Surrogate-model predictions

Within ML-estimated r²SCAN+rVV10, I4/mcm Nb5Ge3(110) on Fm-3m Cs2PbCl6(110) (remark: this method failed a lab check: work of separation) is found to have a work of separation of 2.25 J/m².

Ce (001) on an OsO₂ (101) (rutile type) substrate was studied in ML-estimated r²SCAN+rVV10 (remark: this method has passed no lab check, and failed one on pairs that react), where its work of separation equals 4.98 J/m².

Within ML-estimated r²SCAN+rVV10, La (001) on a BaWO₄ (101) (scheelite type) substrate (remark: this method failed a lab check: a work of adhesion's change between two substrates) is found to have a work of separation of 0.8 J/m².

Within ML-estimated r²SCAN+rVV10, YSi₂ (101) [I4₁/amd] deposited on TaRu (111) [P4/mmm] is found to have a work of separation of 4.12 J/m².

Within ML-estimated r²SCAN+rVV10, Fd-3m ZnAl2O4(100) on P42/nmc ZrO2(001) is found to have a work of separation of 2.67 J/m².

TiO (201) [C2/m] deposited on PtIn₂ (111) [Fm3̄m] was studied in ML-estimated r²SCAN+rVV10, where its work of separation equals 1.9 J/m².

Within ML-estimated r²SCAN+rVV10, P63/mmc PtSb(10-10) on Cmcm TlI(001) (remark: this method failed a lab check: work of separation) is found to have a work of separation of 0.37 J/m².

Within ML-estimated r²SCAN+rVV10, TiAl (101) on a WSi₂ (101) (molybdenum disilicide type) substrate (remark: this method has passed no lab check, and failed one on pairs that react) is found to have a work of separation of 3.45 J/m².

Zr₉S₂ (101) [I4₁/amd] deposited on W₂C (010) [Pbcn] was studied in ML-estimated r²SCAN+rVV10, where its work of separation equals 5.01 J/m².

LiH (100) [Fm3̄m] deposited on Na₃OCl (100) [Pm3̄m] was studied in ML-estimated r²SCAN+rVV10, where its work of separation equals 0.59 J/m².

FeNi₃ (100) [Pm3̄m] deposited on TiSi (210) [Pnma] was studied in ML-estimated r²SCAN+rVV10, where its work of separation equals 4.82 J/m².

MoSi₂ (101) [I4/mmm] deposited on Sn (101) [I4₁/amd] was studied in ML-estimated r²SCAN+rVV10, where its work of separation equals 1.8 J/m².

Within ML-estimated r²SCAN+rVV10, HfN (100) [Fm3̄m] deposited on CaUO₄ (011̄2) [R3̄m] (remark: this method failed a lab check: work of separation) is found to have a work of separation of 2.87 J/m².

ThP (100) [Fm3̄m] deposited on V₃Si (100) [Pm3̄n] was studied in ML-estimated r²SCAN+rVV10, where its work of separation equals 2.35 J/m².

Ti₃Al (101̄0) [P6₃/mmc] deposited on NbB₂ (101̄1) [P6/mmm] was studied in ML-estimated r²SCAN+rVV10, where its work of separation equals 4.11 J/m².

Within ML-estimated r²SCAN+rVV10, Ta₂C (101̄0) [P3̄m1] deposited on ScGe (001) [Cmcm] is found to have a work of separation of 3.54 J/m².

Within ML-estimated r²SCAN+rVV10, Ba (110) on a Na₂O (111) (antifluorite type) substrate (remark: this method failed a lab check: a work of adhesion's change between two substrates) is found to have a work of separation of 0.42 J/m².

Within ML-estimated r²SCAN+rVV10, Cu (001) on a V₂C (110) (ζ-Fe2N type) substrate (remark: this method has passed no lab check, and failed one on pairs that react) is found to have a work of separation of 3.52 J/m².

RuAl(110) on MgWO4(010) (wolframite structure) was studied in ML-estimated r²SCAN+rVV10 (remark: this method failed a lab check: a work of adhesion's change between two substrates), where its work of separation equals 0.94 J/m².

Within ML-estimated r²SCAN+rVV10, Zr₂Si (211) [I4/mcm] deposited on PbS (111) [Fm3̄m] (remark: this method failed a lab check: work of separation) is found to have a work of separation of 1.94 J/m².

Cmcm Pd3S(001) on Pnnm CuSe2(101) was studied in ML-estimated r²SCAN+rVV10, where its work of separation equals 1.71 J/m².

Ta₃Al₂C (100) [P4₁32] deposited on Nb₃Te₄ (101̄0) [P6₃/m] was studied in ML-estimated r²SCAN+rVV10, where its work of separation equals 2.21 J/m².

Within ML-estimated r²SCAN+rVV10, PdAs₂ (110) [Pa3̄] deposited on Sc₂S₃ (001) [Fddd] (remark: this method failed a lab check: work of separation) is found to have a work of separation of 0.74 J/m².

Within ML-estimated r²SCAN+rVV10, NbAu₂ (112̄0) [P6/mmm] deposited on YCo₅ (0001) [P6/mmm] is found to have a work of separation of 4.25 J/m².